Values estimated by a neural network (not calculations).

When tetragonal CaSnF6 (P42/n) is calculated with ML-r2SCAN+rVV10, the formation energy is -3.34 eV/atom. When tetragonal Cs2KBF6 (I4/m) is calculated with ML-rev-vdW-DF2, the formation energy is -3.10 eV/atom. We ran ML-r²SCAN on monoclinic MgY3ZrN5 (Cm) and found that its formation energy is -1.79 eV/atom. We ran ML-r²SCAN on tetragonal Zr2MgPdSb2 (I-42d) and found that its formation energy is -0.75 eV/atom.